Properties predicted by machine learning for materials that may not exist (not first-principles results)

ML-DFT-r2SCAN gives tetragonal Be2Y2GeO7 (P-421m) a static dielectric constant of 11.8.
an ML model of a dielectric-dependent hybrid+SOC predicts that CaHf0.5Zr0.5O3/YLuO3, coherently strained to (001)-oriented GdScO3 (remark: this method failed a lab check) has a hole barrier from the first layer into the second of -0.97 eV.
ML-r2SCAN and HSE06 predicts that K4ZnW3O12 (P-1) has a static dielectric constant of 6.40.
ML-r2SCAN+rVV10 with HSE06 band edges predicts that interstitial F in SrP2F12 (P-1) (remark: further charges may be stable) has a transition level above valence band (0/-1) of 3.60 eV.
ML-DFT-HSE06 predicts that a-Ge0.35Te0.32S0.21Sb0.07Si0.05 (remark: a learned potential made the glass) has a predicted gap without tail states of 1.57 eV.
ML-r2SCAN+rVV10 gives orthorhombic B8SbAs7S32 (Fdd2) a predicted band gap of 1.63 eV.
an ML model of a dielectric-dependent hybrid+SOC predicts that BaTi0.75Sn0.25O3/SrHfO3, coherently strained to (001)-oriented KTaO3 (remark: this method failed a lab check) has a hole barrier from the first layer into the second of 0.46 eV.
ML-DFT-HSE06 predicts that rhombohedral Be2K3Se6 (R-3c) has a predicted band gap of 1.43 eV.